Crystal, Method, Valence band discontinuity ΔEv (positive if higher in the film) [eV]
monoclinic BiVO4(010) covered by YCuS2(001), ML-r²SCAN+rVV10 with HSE06 band edges, 1.92
"HgCdTe2(100) [zincblende (110)] covered by CaF2(111), coincidence cell 2", ML-r²SCAN+rVV10 with HSE06 band edges, -4.90